Estimates for ideal, clean interfaces

Compound, Method, Remark, Work of separation per unit area [J/m^2]
Th2N2Te (103) deposited on BaBiO3 (111), ML-estimated r2SCAN+rVV10, -, 1.6
LaTaO4 (100) deposited on perovskite CaSnO3 (010), ML-estimated r2SCAN+rVV10, -, 1.36
ZrTe5 (010) deposited on YB4 (100), ML-estimated r2SCAN+rVV10, -, 1.32
R-3m PdCoO2(0001) on C2/m Ca3V2O8(201), ML-estimated r2SCAN+rVV10, this method failed a lab check: work of separation, 1.73